1. R-3m CdCl2(0001) on Fm-3m Cu(111), fit 2: ML-r2SCAN+rVV10 (remark: this method failed a lab check) work of separation 0.47 J/m²